Au (Fm3̄m, No. 225), dilute Sn solute by ML-r2SCAN => E_sol relative to the pure solute element 0.10 eV
RbLuSe₂(112̄0)/hexagonal MoS₂(0001) by ML-r2SCAN+rVV10 with HSE06 band edges => valence band lineup (film measured from the substrate) 0.55 eV
AgIn8GaAl6O24 (P3m1), at 300 K by ML-r2SCAN => isotopically pure κph 6.8 W m-1 K-1
ZnTiN2 (P-4m2), (112) surface by ML-r2SCAN => valence band maximum below the vacuum level 4.43 eV